LuFe10Si2 (C2/m) was studied in ML-r2SCAN, where its size of the spin polarisation at Fermi level equals 28.0 %.

Within ML-r²SCAN shifted to the HSE06 gap, Nd4Ge3S12 (R3c) is found to have a Abbe number of 12.2.

Y3Ni4Ge4 (Immm) was studied in ML-r2SCAN, where its permittivity at 633 nm (ε2) equals 14.6.

Within ML-HSE06, Bi₂MgPdO₆ (P2₁/c) is found to have an estimated least direct gap of 2.18 eV.

Y₁₀Si₃Se₇ (P4/mmm) was studied in ML-r²SCAN+D4, where its Young's modulus equals 125 GPa.

Within ML-r2SCAN, Y3Ir3O11 (Pn-3) is found to have a vibrational free energy (600 K) of -45 meV/atom.

ordered Zr₂Sn₀.₅Ge₀.₅ (P4/mcc) was studied in ML-r2SCAN, where its colour CIELAB (L*) equals 75.9.

Within ML-r2SCAN, Ag₃F₈ (P2₁/c) (at a temperature of 300 K) is found to have a frequency below which heat is carried (50%) of 35.8 cm-1.

Ca₂Cu₂Ge (C2/c) was studied in ML-r2SCAN, where its states at the Fermi level equals 0.207 per eV per atom.

PdGeC (P-3m1) was studied in ML-r2SCAN, where its states at Fermi level equals 0.299 per eV per atom.

Ca₆Ta₇Zn₅O₂₈ (Im-3m) was studied in ML-r2SCAN, where its daylight through a 10 nm film equals 94 %.

ZnSnS₂ (P3m1) was studied in ML-r²SCAN+rVV10, where its electron mass (along c) equals 0.58 m_e.

La2Rh5Bi2Sb (P4/mbm) was studied in ML-r2SCAN, where its colour CIELAB (L*) equals 74.8.

Within ML-r²SCAN+rVV10, ZnSe(110) [F-43m] deposited on CaF₂(110) [Fm-3m] is found to have an interface dipole of 2.16 eV.

Ba₂CoH₇ (C2/c) (at a temperature of 300 K) was studied in ML-r2SCAN, where its heat capacity weighted anharmonic linewidth percent of frequency equals 2.48.

Fe₂MnPdN (P4/mmm) was studied in ML-r2SCAN, where its width of hyperbolic range equals 0.000 eV.